Surrogate-model predictions

At the estimated r2SCAN+rVV10 level, Mg-terminated cubic perovskite-structured KMgF3(001) covered by Mo(110) (remark: this method failed a lab check: a work of adhesion's change between two substrates) shows a work of separation of 0.56 J/m².
According to estimated r2SCAN+rVV10, the YAg(111) (Pm-3m)/Ru(10-11) (P63/mmc) interface has a work of separation of 3.34 J/m².
At the estimated r2SCAN+rVV10 level, ZrO2(−111) (baddeleyite type) covered by Sn(100) (remark: this method failed a lab check: a work of adhesion's change between two substrates) shows a work of separation of 0.56 J/m².
At the estimated r2SCAN+rVV10 level, P63/mmc Ti(0001) on Pnma TiB(001) shows a work of separation of 5.34 J/m².